Estimates, from a fitted model

# ML-estimated band-gap energy [eV]; ML-estimated room-temperature thermal conductivity [W/(m K)]
Bi0.98Dy0.02FeO3 (R3c, no. 161) = 2.2 3.62
InSb0.95P0.05 = 0.18 6.4
Cd0.06Hg7.44As4Cl6 = 1.8 0.55
In1.8Al0.2HgS4 = 2.0 1.34
K6DyC3O9 = 4.8 1.16
Zn0.2Mn0.8Ga2Se4 = 2.5 2.41
Y4.99Ti0.01H9O2 (P-1, no. 2) = 1.7 4.10
CuInSe1.95S0.05 = 1.0 3.80